Values estimated by a neural network for known or invented materials (not first-principles results):

At the ML-r2SCAN+rVV10 level, monoclinic PdP₂O₇ in P2₁/c, #14 shows an estimated band gap of 1.4 eV.

At the ML-DFT-r2SCAN level, Rb2LiVWO7 in P1 (at 300 K) shows an isotopically pure lattice thermal conductivity of 0.7 W/(m K).

At the ML-DFT-r2SCAN level, cubic ScIn₃ in Pm3̄m, #221 shows a resistivity at 300 K of 15 μΩ cm.

At the ML-DFT-r2SCAN level, Ba3Ni in Fd-3m shows an energy of formation of 0.1 eV per atom.

At the ML-HSE06 + SOC level, the In₀.₄₃₇₅Al₀.₅₆₂₅P₀.₆₂₅Sb₀.₃₇₅/In₀.₆₈₇₅Ga₀.₃₁₂₅P₀.₈₇₅Sb₀.₁₂₅ heterojunction, (001) orientation, at the in-plane lattice constant of Al₀.₁₈₇₅Ga₀.₈₁₂₅Sb (remark: this method failed a lab check) shows a hole barrier from the first layer into the second of 0.0 eV.

According to ML-DFT-r2SCAN, Pt₃Sn in contact with CdTe (001) has an interface energy of 0.7 J/m².

According to ML-r2SCAN+rVV10, a CoSi₂ (111) (Fm3̄m)/CaZn₂As₂ (101̄1) (P3̄m1) stack (remark: this method failed a lab check) has a work of separation of 1.0 J/m².

At the ML-r2SCAN+U level, V_O[0] in tetragonal Ho₆MgFe₂NpO₁₄ in P4, #75 (O-rich limit) shows a defect formation energy of 5.9 eV.

According to ML-r2SCAN+rVV10, monoclinic Ca₇PbAu₈Se₁₄S₂ in Cm, #8 has a hole mass of 1.3 m_e.

According to ML-r2SCAN+rVV10, monoclinic Y₄Zn₉In₁₂Ni₃O₃₆ (100) in C2, #5 has a surface energy of 1.4 J/m².

At the ML-HSE06 + SOC level, the In₀.₀₆₂₅Ga₀.₉₃₇₅As₀.₆₈₇₅Sb₀.₃₁₂₅/InP heterojunction, (001) orientation, at the in-plane lattice constant of InP (remark: this method failed a lab check) shows a hole barrier from the first layer into the second of 0.8 eV.

According to ML-DFT-r2SCAN, rhombohedral La₃Pt₈Ge in R3m, #160 has an estimated band gap of 0.0 eV.